# Output of a DFT surrogate for real and hypothetical materials (not calculations)

1L BiOCl supported on Sc(0001) by ML-r2SCAN+rVV10 with HSE06 band edges (remark: this method failed a lab check) => barrier height ΦBn 0.4 eV
1L MoSSe (S side down) supported on Td-MoTe2 by ML-r2SCAN+rVV10 with HSE06 band edges (remark: this method failed a lab check) => barrier height ΦBn 0.4 eV
monolayer PtSe2 on VN(100) by ML-r2SCAN+rVV10 with HSE06 band edges (remark: this method failed a lab check) => barrier height ΦBn 0.5 eV
1L PtTe2 supported on Mg(10-10) by ML-r2SCAN+rVV10 with HSE06 band edges (remark: this method failed a lab check) => barrier height ΦBn 0.8 eV